Estimates from a network trained on simulations for real and hypothetical materials (not calculations).

formula & symmetry & system & theory & remark & (0/-) charge transition level above the VBM [eV] \\
\hline
TlCd(NO2)3 & R3 & interstitial H & ML-DD-RSH-CAM & further charges may be stable & 3.88 \\